# Surrogate-model predictions (not simulated directly)

ML-r2SCAN meta-GGA predicts that CrPdIn in Pnma has an AU of 1.71. ML-r2SCAN meta-GGA predicts that PuRuSi4 in Cmmm has an AU of 0.198. ML-r2SCAN meta-GGA predicts that Sr2GdVO6 in P21/c has an AU of 0.219. ML-r2SCAN meta-GGA predicts that CuCr4VSe8 in F-43m has an AU of 0.084. ML-r2SCAN meta-GGA gives HfZn6Ga2 in P4/mmm an AU of 0.97. ML-r2SCAN meta-GGA gives Sr3Ca3SnBi in P63/mmc an AU of 0.209. ML-r2SCAN meta-GGA gives FeCo2Ge4 in C2/m an AU of 0.76. ML-r2SCAN meta-GGA predicts that LaScAg in P4/nmm has an AU of 1.11. ML-r2SCAN meta-GGA predicts that Nb9Mn2Al in P4/mmm has an AU of 0.30. ML-r2SCAN meta-GGA predicts that Ti10In4PN5 in P-3m1 has an AU of 0.068. ML-r2SCAN meta-GGA gives LaNiAl3 in I4mm an AU of 0.32. ML-r2SCAN meta-GGA predicts that MgPd5P in P4/mmm has an AU of 0.46. ML-r2SCAN meta-GGA gives Y3AgIn2 in P-3m1 an AU of 2.53. ML-r2SCAN meta-GGA predicts that Ta9Mn6CuNiPt5 in P4/mmm has an AU of 0.38. ML-r2SCAN meta-GGA predicts that IrNi in P4/mmm has an AU of 0.63. ML-r2SCAN meta-GGA gives YPd2 in Pnma an AU of 0.56.